Estimated by a model fitted to DFT

I4/mcm Zr2Si(001) on P4/nmm PaAs2(001) / ML-predicted r²SCAN+rVV10 / work of separation per unit area: 3.1 J m-2
Li(110)–Sr-terminated SrHfO3(101) (orthorhombic perovskite structure) interface / ML-predicted r²SCAN+rVV10 (remark: this method failed a lab check: a work of adhesion's change between two substrates) / interface separation energy: 0.9 J m-2